Predictions of a model fitted to DFT for materials that may not exist (not calculations).

BaTe(100)/RbAu(110) heterojunction by ML-r2SCAN+rVV10 with HSE06 band edges → valence band discontinuity ΔE$_{v}$ (positive if higher in BaTe) -0.9 eV